Machine-learning estimates, not calculations

{"compound": "Cr2AlC(0001) (P63/mmc) on Fe2B(101) (I4/mcm)", "method": "ML-r2SCAN+rVV10", "work per unit area to separate the interface into two free surfaces [J m⁻²]": 5.24}
{"compound": "Re(0001) on TiSi-ended Ti5Si3(10−11) (Mn5Si3 structure)", "method": "ML-r2SCAN+rVV10", "remark": "this method has passed no lab check, and failed one on pairs that react", "reversible work per unit area to separate the interface into two free surfaces [J m⁻²]": 3.97}
{"compound": "BaAg2(112) (Imma) on GeO2(110) (P42/mnm)", "method": "ML-r2SCAN+rVV10", "remark": "this method failed a lab check: work of separation", "work per unit area to separate the interface into two free surfaces [J m⁻²]": 1.64}
{"compound": "Fm-3m Pb(111) on Pmn21 Cu2MgSiSe4(110)", "method": "ML-r2SCAN+rVV10", "remark": "this method failed a lab check: work of separation", "work per unit area to separate the interface into two free surfaces [J m⁻²]": 0.39}
{"compound": "Pnma Ir3Si4(100) on Fm-3m TiN(100)", "method": "ML-r2SCAN+rVV10", "work per unit area to separate the interface into two free surfaces [J m⁻²]": 1.99}
{"compound": "P63/mmc Ti2InN(0001) on P4/nmm CaHI(001)", "method": "ML-r2SCAN+rVV10", "remark": "this method failed a lab check: work of separation", "work per unit area to separate the interface into two free surfaces [J m⁻²]": 0.45}
{"compound": "RuAl2(001) (Fddd) on TeO2(100) (P41212)", "method": "ML-r2SCAN+rVV10", "work per unit area to separate the interface into two free surfaces [J m⁻²]": 1.89}
{"compound": "HfC(100) (Fm-3m) on HoHg(100) (Pm-3m)", "method": "ML-r2SCAN+rVV10", "work per unit area to separate the interface into two free surfaces [J m⁻²]": 2.47}